Estimated by a model fitted to DFT

{"formula": "4H-SiC", "sg": "P63mc", "case": "P_Si-Pd_Si pair", "xc": "ML-estimated HSE06", "binding energy (positive if they attract) (between neutral defects) [eV]": 2.52}